In place of calculations or measurements, all entries below give a machine-learned model's estimate of what the named method would yield. Some random noise has been added.

For a substitutional Sb atom in the interfacial region of HfMo2/Si(001) (remark: an idealized interface), we find the estimated r2SCAN segregation energy per dopant atom to be -0.99 eV.
We report the estimated HSE06 binding energy for the As_O substitutional defect immediately neighbouring the S_O substitutional defect in ZnO (P63mc) (remark: all defects neutral) as -0.02 eV.
For the defect-pair binding energy of bulk hexagonal BN with the Au interstitial sitting right next to substitutional H on the N site (remark: all defects neutral), estimated HSE06 yields 4.3 eV.
With the estimated HSE06 functional, the defect-pair binding energy for the 1NN complex of Co substituting for Ge with Co substituting for Ge in SiGe (remark: all defects neutral) works out to 0.5 eV.
Applied to the nearest-neighbour pair of the Nb_i defect and the Si_O substitutional defect in Sc2O3 (Ia-3) (remark: all defects neutral), estimated HSE06 gives the defect-defect binding energy as 3.7 eV.
This section concerns substitutional Se placed at the W-on-SiGe(110) interface (remark: an idealized interface), whose best-site segregation energy (interface minus semiconductor interior) in estimated r2SCAN is -1.8 eV.
When the Co interstitial at the interface that Si(110) forms with HfOs (remark: an idealized interface) is treated with estimated r2SCAN, the dopant segregation energy is -2.9 eV.
The estimated r2SCAN prediction for the interfacial work of separation (both surfaces relaxed, impurity retained by the one that binds it more strongly) of Ru(0001) on rock salt-type MgO(110) with 9.6e14 S atoms per square centimetre where the two meet (remark: not checked against measurements) is 0.4 J/m².
Going by estimated r2SCAN, the interfacial work of separation for the Au(111)/VC(001) (rock salt structure) stack with an amount of C equivalent to 0.67 ML between the layers (remark: not checked against measurements) should be 0.7 J/m2.
When one Sc atom in an interstitial position adjacent to an extra Cr atom between lattice sites in SiGe, ordered as zinc blende (the real alloy is random) is treated with estimated HSE06, the pair binding energy (neutral charge states, negative if unbound) is about 0.8 eV.
The work of adhesion (energy per area to part the interface into relaxed surfaces, leaving the impurity where the energy is lower) obtained with estimated r2SCAN for Ti-ended TiB2(0001) (aluminium diboride structure) covered first with B at a dose of 5.4e14 cm^-2 and then with Al(111) (remark: not checked against measurements) is 3.4 J/m².
With estimated r2SCAN, the segregation energy (final minus initial energy as the dopant leaves the semiconductor interior for the best interface site) for substitutional Bi on the Si site placed at the Gd-on-Si(001) interface (remark: an idealized interface) is -2.3 eV.
In the estimated HSE06 description of the nearest-neighbour pair of a substitutional Cu atom and one C atom in place of a host Ge atom in germanium, the defect-pair binding energy (all species neutral, positive for attraction) is 0.21 eV.
Turning to C substituting for S immediately neighbouring Mo at a site normally held by W in bulk 2H-WS2 (remark: all defects neutral), the estimated HSE06 binding energy amounts to 0.6 eV.
Q: What is the estimated HSE06 neutral-pair binding energy for Ge (Fd-3m) containing the Li_i defect and substitutional Be as nearest neighbours? A: about 1.37 eV.
Next is the nearest-neighbour configuration of one Y atom in place of a host Ga atom and a single Ti atom replacing Ga in GaAs (F-43m), where estimated HSE06 puts the neutral binding energy (referenced to the two isolated neutral defects, positive if pairing is favoured) at 0.2 eV.
Evaluating the defect-defect binding energy for Bi at a site normally held by Hf and the O vacancy in adjacent positions in the HfO2 (P21/c) lattice (remark: all defects neutral) with estimated HSE06 gives about 1.6 eV.
Estimated HSE06 predicts the pairwise binding energy for the nearest-neighbour pair of a single Cr atom replacing Cu and a vacant O site in cuprite Cu2O (remark: all defects neutral) to be about 0.2 eV.
